Note: every value here is a machine-learned estimate of the named method's result; none was calculated or measured. Some random noise has been added.

The ML-predicted HSE06 functional places the interstitial trapping energy for a dopant-vacancy complex of composition Sb3V in germanium after capturing an interstitial Ni atom (remark: all defects neutral) at 2.6 eV.
For the pair dissociation energy (energy needed to split the neutral pair into isolated neutral defects) of the nearest-neighbour pair of the Sb_Ge substitutional defect and the Pt-on-Si substitution in SiGe, ML-predicted HSE06 yields 1.05 eV.
[ML-predicted HSE06] The incremental interstitial binding energy for the complex formed when an extra Ag atom between lattice sites joins the vacancy-centred Mg4V cluster in silicon (remark: all defects neutral) is about 3.2 eV.
In this work, the interstitial-to-cluster binding energy for the W_i defect added to the dopant-decorated vacancy In4V in Ge (Fd-3m) (remark: all defects neutral) at the ML-predicted HSE06 level is 2.2 eV.
